## Zr2SiN4 in P-4m2
ML-r²SCAN, quasi-harmonic to first order results
mean linear thermal expansion at 300 K by r2SCAN: 7 10⁻⁶/K

## Cu4Ir3 in R3
ML-DFT (r2SCAN) results
plasma frequency: 3.4 eV